Machine-learning estimates, not calculations

2H-MoS2 (space group P63/mmc), nearest-neighbor pair of a Mn atom at an interstitial site and interstitial Mn by ML-HSE06 -> binding energy (attraction positive) for Mn_i(0) + Mn_i(+1) → Mn_i–Mn_i(+1) 0.77 eV
monoclinic ZrO2 (space group P21/c), Be on Zr's site next to Re on Zr's site by ML-estimated HSE06 -> energy lowering upon pairing, Be_Zr(-2) + Re_Zr(+3) → Be_Zr–Re_Zr(+1) 1.71 eV
wurtzite GaN, Y on Ga's site next to interstitial Co by ML-estimated HSE06 (remark: shallow levels aren't counted) -> thermodynamic +3/+2 level above the valence band 0.12 eV
diamond cubic Si (space group Fd-3m), 1NN complex of N on the Si sublattice with a single Cr interstitial by estimated HSE06 -> neutral-state association energy 2.1 eV
In0.5Ga0.5As, with In and Ga in alternate (001) planes (the real alloy is mostly random), C on Ga's site next to Fe on Ga's site by ML-HSE06 -> binding energy (positive if they attract) (C_Ga(+1) + Fe_Ga(0) → C_Ga–Fe_Ga(+1)) 0.09 eV
zinc-blende ZnSe, Te in place of one Se atom paired with an extra, interstitial Fe atom by ML-predicted HSE06 -> binding energy of the pair in charge state 0 0.18 eV
bixbyite In2O3, nearest-neighbour pair of a single Ca atom replacing In and substitutional Te on the O site by ML-HSE06 (remark: shallow levels aren't counted) -> ε(+1/-1) measured down from the conduction band edge 0.69 eV
4H-SiC, Se_C-Mn_i complex by ML-HSE06 -> binding energy (attraction positive) for Se_C(0) + Mn_i(0) → Se_C–Mn_i(0) 0.69 eV
bixbyite Y2O3, Lu on Y's site next to interstitial K by estimated HSE06 -> pair binding energy (Lu_Y(0) + K_i(-1) → Lu_Y–K_i(-1)) 0.28 eV
2H-WS2 (space group P63/mmc), Sr in place of one W atom next to an O atom at an interstitial site by ML-predicted HSE06 -> binding energy for Sr_W(-2) + O_i(0) → Sr_W–O_i(-2) 0.53 eV
Y3Al5O12 (space group Ia-3d), +3 state of the interstitial Ga atom, garnet by ML-predicted HSE06 -> kinetic barrier to long-range diffusion 0.9 eV
wurtzite AlN (space group P63mc), Mn on Al's site next to Zn on Al's site by ML-HSE06 -> binding energy (positive if they attract) (between neutral defects) 1.13 eV
monoclinic HfO2, Sc atom occupying a Hf site paired with Se replacing an O atom by ML-HSE06 -> binding energy at E_F = the host's own trapped hole's level 1.56 eV
crystalline InGaZnO4, with Ga and Zn ordered in rows, Mg on the Zn sublattice directly beside Sr at a site normally held by In by surrogate HSE06 (remark: shallow levels aren't counted) -> 0/-1 level below the conduction band minimum 2.52 eV
h-BN (space group P63/mmc), Al substituting for B next to interstitial F by ML-estimated HSE06 -> binding energy (positive if they attract) (Al_B(0) + F_i(+1) → Al_B–F_i(+1)) 0.97 eV
Hf0.5Zr0.5O2 in hafnia's polar orthorhombic form, with Hf and Zr in alternate (001) planes, nearest-neighbour pair of substitutional Mg on the Zr site and the O vacancy by surrogate HSE06 -> energy lowering upon pairing, Mg_Zr(0) + v_O(+2) → Mg_Zr–v_O(+2) 1.35 eV